Properties predicted by machine learning for known or invented materials.

Calculations on a crystalline CdW gate electrode on amorphous HfSiO4, interfacial oxygen 4.5 nm⁻² with ML-r2SCAN (remark: a learned potential made the glass) yield an ideal work of separation with unrelaxed surfaces of 1.51 J/m2.
With ML-RPBE, we obtain for orthorhombic NpAsTe(102) surface [Pmma] an OH adsorption energy (RPBE) of -0.77 eV.